# Values estimated by a neural network for real and hypothetical materials (not simulated directly)

compound; symmetry; theory; R at the reflectance dip [%]
Cu₃Zn₂Y; #185; ML-r²SCAN; 38.7
ScHf3Al2; Pmc21; ML-r²SCAN; 49.6
AuAlLa₃; #63; ML-r²SCAN; 59.9
MgHf4Zn5; P4/mmm; ML-r²SCAN; 51.3
Sc2SbS; P63/mmc; ML-r²SCAN; 35.9
Y₃LaS₂; #164; ML-r²SCAN; 31.0
RhPt₃Sn₇InHf₉; #156; ML-r²SCAN; 44.7
Ga₈In₂Ag₃; #65; ML-r²SCAN; 77.2
Ca8Zn2Pt3Rh3; C2/m; ML-r²SCAN; 42.6
Cs₂Ni₄Ge₃Bi; #115; ML-r²SCAN; 31.1
Zr₃Se₅; #12; ML-r2SCAN+rVV10; 23.7
Mg4Ag11Be; Pm-3m; ML-r²SCAN; 47.2
ZnSc₄Se₂S; #10; ML-r2SCAN+rVV10; 30.3
AgAu₂La₂; #127; ML-r²SCAN; 32.5
Ti2Rh3Sb; P63/mmc; ML-r²SCAN; 54.5
PdMgU; #166; ML-r²SCAN; 48.4
ScLaAs; #129; ML-r2SCAN+rVV10; 32.0
Mg₂Al₃Ca₇; #65; ML-r²SCAN; 52.1
YScSn4; Immm; ML-r²SCAN; 54.0
La2Mn3ZnSn4; P-4m2; ML-r²SCAN; 47.0
Sc₆ZrTe₅; #12; ML-r2SCAN+rVV10; 27.1
SnPt₂SrSi; #129; ML-r²SCAN; 42.7
Cu₂LaGe₄Si; #25; ML-r²SCAN; 54.4
ZrNiPoSn; #216; ML-r²SCAN; 44.0
Y₁₀Si₃Sb₃; #189; ML-r²SCAN; 38.6
Mn₃Ta₂Ge; #166; ML-r²SCAN; 51.6
Zr₅Y₄Ca; #123; ML-r²SCAN; 46.7
MgRhIrGa; F-43m; ML-r²SCAN; 43.3
SrScAs; I4/mmm; ML-r2SCAN+rVV10; 22.6
Al₂Ga₂Ba₃; #71; ML-r²SCAN; 38.8
SrCuGeTi; R3m; ML-r²SCAN; 38.2
Zr2Ir2Ga; C2/c; ML-r²SCAN; 45.0